Machine-learning estimates, not calculations

ML-DFT-HSE06 predicts that the Ag_Zn–Zr_Zn pair in zinc blende ZnS has a pairing energy (isolated defects minus complex) for (Ag_Zn-Zr_Zn)^{-} from Ag_Zn^{-} + Zr_Zn^{0} of 0.18 eV.
ML-predicted DFT-HSE06 predicts that a P-for-Ga substitution neighboring a vanadium interstitial in GaSb has a pairing energy (isolated defects minus complex) for (P_Ga-vanadium_i)^{0} from P_Ga^{0} + vanadium_i^{0} of 0.83 eV.
ML-estimated DFT-HSE06 predicts that the C_i–Mn_i pair in bixbyite Sc2O3 (remark: shallow levels aren't counted) has a (+/0) charge transition level above the VBM of 3.7 eV.
ML-estimated DFT-r2SCAN predicts that interstitial Fe diffusion in rutile SnO2 (charge state +2) has a migration barrier of 0.64 eV.